Machine-learning estimates

When the (001) surface of RbKC2 (Pnma) (from the bulk band edges) is calculated with ML-HSE06, the ionisation energy is 4.30 eV.
We ran ML-r2SCAN+rVV10 on the (101) surface plane of orthorhombic Ba2WSe4 (Pnma) (from the bulk band edges) and found that its ionisation energy is 4.00 eV.
When the (100) surface plane of monoclinic CsLa(WO4)2 (P21/c) (from the bulk band edges) is calculated with ML-r2SCAN, the ionisation energy is 5.07 eV.
We ran ML-r2SCAN+rVV10 on the (010) surface plane of orthorhombic KAs7 (Pbcm) (from the bulk band edges) and found that its ionisation energy is 4.22 eV.
When the (01-13) surface plane of trigonal Ac2Sc2Se3O3 (P-3m1) (from the bulk band edges) is calculated with ML-r2SCAN+rVV10, the ionisation energy is 4.89 eV.
We ran ML-HSE06 on the (100) surface plane of monoclinic Sr3Ga10GeO20 (C2/m) (from the bulk band edges) and found that its ionisation energy is 6.94 eV.
When the (001) surface plane of orthorhombic RaTi4O9 (Pmmn) (from the bulk band edges) is calculated with ML-HSE06, the ionisation energy is 8.11 eV.
When the (010) surface plane of monoclinic Rb4RuF6 (C2) (from the bulk band edges) is calculated with ML-HSE06, the ionisation energy is 3.29 eV.
We ran ML-HSE06 on the (101) surface plane of orthorhombic LaCuS2 (Pnma) (from the bulk band edges) and found that its ionisation energy is 5.77 eV.
We ran ML-HSE06 on the (010) surface of Ba2NbMoN5 (Cmc21) (from the bulk band edges) and found that its ionisation energy is 5.71 eV.
When the (100) surface of Mg2InGaI6 (P21/m) (from the bulk band edges) is calculated with ML-r2SCAN+rVV10, the ionisation energy is 5.59 eV.
We ran ML-r2SCAN on the (110) surface plane of orthorhombic Sr3Sc2P4 (Pnnm) (from the bulk band edges) and found that its ionisation energy is 3.25 eV.
When the (01-12) surface of GdI3 (R-3) (from the bulk band edges) is calculated with ML-r2SCAN+rVV10, the ionisation energy is 6.88 eV.
When the (100) surface plane of cubic ZnO2 (zinc peroxide) (Pa-3) (from the bulk band edges) is calculated with ML-r2SCAN, the ionisation energy is 5.60 eV.
We ran ML-r2SCAN on the (100) surface plane of triclinic Sr3Te4O11 (P-1) (from the bulk band edges) and found that its ionisation energy is 5.75 eV.
When the (100) surface plane of orthorhombic AgTaO3 (silver tantalate) (Pnma) (from the bulk band edges) is calculated with ML-r2SCAN, the ionisation energy is 6.37 eV.